Estimates, from a fitted model

# ML-estimated elastic stiffness constant C11 [GPa]; ML-estimated bulk modulus [GPa]; ML-estimated elastic modulus [GPa]
Pr2InNbO7 252 150 181
As4CdSi 82 57 71
F2 6.3 4.0 8.9
Rh0.87Pd0.13 (Fm-3m) 374 250 320
Mn0.9Fe0.1 159 110 179
O6SZn3 119 79 79
Cu2Pt3O8 242 140 126
Mg2CaCuTe4 59 38 43.5
AgCl0.3Br0.7 57 41 22.4
cubic BO (Fm-3m) 301 77 156
Cu0.88Fe0.12 170 140 140
IrNi2.4Li5.6 96 61 68
Al0.92Ga0.08Sb 85 57 75
Dy0.92Er0.08 72 41 61
Lu0.9Y0.1 83 47 70
HfFe 332 160 239